Rough figures, taken from calculations and perturbed at random.

With approximate r2SCAN with HSE06 band edges, the hole injection barrier for the Fe₂P/GaSb(001) interface (remark: this method failed its lab check) is 0.27 eV.
What does approximate HSE06 hybrid DFT give for the metastable charge-state transition level (0/-) under the CBM of P on Si's site next to a vacancy of Si in ZrSiO4 (I41/amd) (remark: P_Si–v_Si can rearrange into a lower defect)? about 3.86 eV.
In this work, the charge-state transition level (2-/3-) under the CBM for an O vacancy next to an O vacancy in hexagonal La₂O₃ at the approximate HSE06 hybrid DFT level is 0.00 eV.
If you need the ΔSBH for electrons for the Ga dopant occupying Si site 3 in plane 1 of an amorphous Ti₀.₃₃Si₀.₆₇ contact to Si (1 Ti and 3 Si nearest neighbors, sample 4), approximate HSE06 with spin–orbit coupling gives 0.07 eV.
Approximate HSE06 hybrid DFT predicts the acceptor ionization energy (0/-) for a C-on-O substitution next to a Mg-on-Ga substitution in beta-Ga₂O₃ to be 4.09 eV.
The highest saddle-point energy for solute jumps obtained with approximate HSE06 hybrid DFT for V(O)-mediated F(O) diffusion in Ga₂O₃ (C2/m, β-phase, +3 charge state) (remark: The guest and the vacancy have formal charges of one sign, so they may repel, and be kept together only by the definition) is 0.9 eV.
For B replacing Al or Ga at the interface of Al₀.₅Ga₀.₅As grown on GaAs(001) (0.78×10¹⁴ cm⁻²), the change in the band offsets of Al₀.₅Ga₀.₅As relative to GaAs expected from approximate r2SCAN meta-GGA is about 0.0 eV.
Property: segregation energy from bulk Si₀.₇₅Ge₀.₂₅; system: Mg replacing Ge or Si at the interface between Si₀.₇₅Ge₀.₂₅ and the Si(001) substrate (1.69×10¹⁴ cm⁻²) (remark: the alloy is an ordered stand-in); approximate r2SCAN meta-GGA value: about 0.07 eV.
With the approximate r2SCAN+rVV10 with HSE06 band edges functional, the electron injection barrier for the interface between Cr(110) and Ga₂O₃(01−12) (corundum structure) works out to about 0.47 eV.
Checked the approximate r2SCAN meta-GGA energy of transfer from bulk Si₀.₇₅Ge₀.₂₅ to bulk silicon for O as an interstitial at the interface of Si on Si0.75Ge0.25(001) (1.66×10¹⁴ per cm²) (remark: the alloy is an ordered stand-in; a nearly equal site gives another shift) and got about 0.0 eV.
Within approximate HSE06 hybrid DFT, the segregation energy from bulk GaAs for N replacing As or P at the interface of In₀.₅Ga₀.₅P grown on GaAs(001) (1.56×10¹⁴ cm⁻²) comes to -0.23 eV.
